Approximate values: calculated results with some random noise added.

Going by approximate DFT-HSE06, the substitutional impurity energy in the first atomic plane of germanium, referenced to the principal interfacial site for Al_Ge at the GaAs/Ge(110) heterointerface (1.46×10¹⁴ atoms/cm²) should be about 0.02 eV.
The approximate DFT-HSE06 result for the Eb for neutral defects (positive = bound) of Br on Te's site next to a vacancy of Cd in zinc-blende CdTe (F-43m) is 1.6 eV.
For Cu in an interfacial interstitial site of the GaP/Si(001) heterostructure (1.69×10¹⁴ atoms/cm²), the energy of an interstitial at the interface relative to the main interface site expected from approximate DFT-HSE06 is about -0.01 eV.
[approximate PBE0] The Eb for (C_O-Mg_Al)••••• from C_O•••••• + Mg_Al′ (positive = bound) for Al-site Mg next to O-site C in sapphire (Al₂O₃) (remark: C_O–Mg_Al(+5) may not be converged; C_O(+6) may not be converged) is 3.4 eV.
